| Formula | Space group | Functional | Density [g cm⁻³] |
|---|---|---|---|
| intermetallic Ga$_{2}$LaZn$_{3}$ | Cmmm | ML-r2SCAN | 6.9 |
| dysprosium arsenate | Pbcn | ML-r2SCAN | 6.8 |
| MgGeO2F2 | Pmma | ML-r2SCAN | 4.5 |
| cobalt iron zirconium telluride CoFeZr$_{2}$Te$_{4}$ | P1 | ML-r2SCAN | 6.7 |